Machine-learning estimates, not calculations

When the Sc_Al-Se_N complex in wurtzite AlN (P63mc) is calculated with estimated HSE06 (remark: shallow levels aren't counted), the location of ε(0/-1) above the valence band edge is 5.57 eV.